According to ML-r²SCAN, the Cu6ScO8 (111) surface (Fm-3m, cubic) has a ΔE_O* (r2SCAN) of 2.72 eV.
At the ML-r²SCAN level, the NH4CuCl3 (110) surface (P-4m2, tetragonal) shows a H2O adsorption energy using the regularized-restored SCAN (r²SCAN) functional of -0.58 eV.
According to an ML model of the study of adsorption in HSE06 (starting from r2SCAN's structures), the C8H5NO8U (101) surface (C2/c, monoclinic) has an E_ads(H) from HSE06 of -0.26 eV.
According to ML-RPBE, the Pd6PbSe2 (001) surface (I4mm, tetragonal) has an energy of hydrogen adsorption with the revised Perdew–Burke–Ernzerhof (RPBE) functional of 0.07 eV.
According to ML-RPBE, the ordered TlAs0.125P0.875Pd5 (010) surface (P1, triclinic) has an energy of carbon adsorption with the revised Perdew–Burke–Ernzerhof (RPBE) functional of 3.32 eV.
According to ML-r²SCAN, the CsB6 (111) surface (Pm-3m, cubic) has a ΔE_O* (r2SCAN) of -1.51 eV.
According to an ML model of the study of adsorption in HSE06 (starting from r2SCAN's structures), the (100) surface of ZrC (Fm-3m) has an adsorption energy E_ads of OH calculated with the HSE06 hybrid functional of -0.04 eV.
At the ML model of the study of adsorption in HSE06+D4 (starting from r2SCAN's structures) level, the (2-1-14) surface of Y6RhCu (P-31c) shows a H2O adsorption energy (HSE06+D4) of -1.15 eV.
According to ML-r²SCAN, the Ta20Mn3SiB6Mo5 (11-20) surface (P3m1, trigonal) has a ΔE_C* (r2SCAN) of 0.62 eV.
According to an ML model of the study of adsorption in HSE06+D4 (starting from r2SCAN's structures), the (010) surface of Ir3B4 (Immm) has an energy change on hydrogen adsorption using the HSE06 hybrid functional with Grimme's D4 dispersion of -0.66 eV.
According to ML-RPBE, the HfMn2Ni5 (001) surface (I4/mmm, tetragonal) has an energy of hydrogen adsorption with the revised Perdew–Burke–Ernzerhof (RPBE) functional of -0.47 eV.
According to ML-r²SCAN, the La2Au5Ge3 (001) surface (C2/c, monoclinic) has an OH adsorption energy using the regularized-restored SCAN (r²SCAN) functional of -1.11 eV.